crystal & space group & system & functional & result \\
\hline
hexagonal La$_3$IrAg$_5$ & P$\bar{6}$2m & - & ML-DFT (r2SCAN) & reflectance at 650 nm 54.0 % \\
trigonal TlScZr$_2$O$_6$ & P$\bar{3}$1m & - & ML-hybrid DFT (HSE06) & predicted E$_{gap}$ with SO coupling 4.26 eV \\
orthorhombic PaGaNF$_9$ & Cmme & - & ML-DFT (r2SCAN) & energy difference between the first and second conduction bands 0.02 eV \\
triclinic ZnIn$_2$SeS$_3$ & P1 & - & ML-hybrid DFT (HSE06) & α$_e$ 25.2 Å³ per formula unit \\
tetragonal GdNi$_2$SbAsO$_9$ & P4$_2$nm & - & ML-r2SCAN+U & T$_{MF}$ 137 K \\
tetragonal MgNi$_4$Rh$_5$ & P4/mmm & - & ML-DFT (r2SCAN) & resistivity–mean free path product along the worst axis 15.1 ×10⁻¹⁶ Ω m² \\
tetragonal HfIrNiZn & I$\bar{4}$m2 & - & ML-DFT (r2SCAN) & resistivity–mean free path product along the worst axis 38.7 ×10⁻¹⁶ Ω m² \\
AlInP3 & Pnma & at 300 K & ML-DFT (r2SCAN) & κ$_L$ at 100 nm grain size 2.58 W/m·K \\
SnP2WAuO11 & R-3c & - & ML-DFT (r2SCAN) & valence-band density-of-states effective mass 12.9 m_0 \\
rhombohedral RaPd$_2$O$_3$ & R$\bar{3}$m & - & ML-DFT (r2SCAN) & κ$_{ph}$,min 0.661 W/m·K \\
monoclinic NdGeAlO$_5$ & P2$_1$/c & - & ML-DFT (r2SCAN) & α$_e$ 10.4 Å³ per formula unit \\
tetragonal BeMgTe$_2$P$_4$ & I$\bar{4}$ & - & ML-DFT (r2SCAN) & largest squared electromechanical coupling factor for thickness-shear vibration 0.2 % \\